Output of a DFT surrogate for known or invented materials

We ran an ML model of a learned potential on amorphous Mg44Si33Al23 oxide and found that its mass density (ρ) is 2.70 g/cm³. We ran ML-DFT-r2SCAN on Ir2 La7 Sn16 Y1 in Pmm2, #25 and found that its estimated bandgap energy is 0.00 eV. We ran an ML model of an optimally tuned hybrid with spin-orbit coupling on Ga1 N4 Sc3 in R-3m, #166 and found that its estimated bandgap energy is 1.63 eV. When the (001) surface of Be1 N6 in Fddd, #70 (from the bulk band edges) is calculated with ML-DFT-r2SCAN, the IP is 7.51 eV. We ran ML-DFT-r2SCAN on the (0001) surface of Cd1 S6 Zn5 in P31m, #157 and found that its γ_surf is 0.57 J m⁻². We ran ML-DFT-r2SCAN on Ca2 Cu1 Sb2 in P4mm, #99 and found that its bulk resistivity at room temperature is 39.4 micro-ohm cm. When K2 Np1 O4 in I4/mmm, #139 is calculated with ML-r2SCAN+U and HSE06, the total (electronic + ionic) dielectric constant is 11.1. We ran ML-r2SCAN+rVV10 on B–C–N–H glass (25 at.% B, 30 at.% C, 13 at.% N and 32 at.% H, density 1.889 g/cm³) (remark: a learned potential made the glass) and found that its energy of formation is -0.11 eV/atom. We ran ML-DFT-r2SCAN on the Zn/β-Ga2O3(100) metal-semiconductor junction and found that its interfacial energy γ is 0.92 J m⁻². We ran ML-r2SCAN+rVV10 with HSE06 band edges on a CuAlO2(01-12) (R-3m)/InGaP2(112) (P-4m2) [zincblende (110)] stack and found that its Ev(CuAlO2) - Ev(InGaP2) is -0.72 eV. We ran ML-DFT-r2SCAN on Sc2 Sn1 Y1 in P4/mmm, #123 and found that its formation enthalpy is -0.47 eV/atom. We ran ML-r2SCAN+rVV10 on In4 Rh3 Ru1 in Im-3m, #229 and found that its shear modulus is 84 GPa.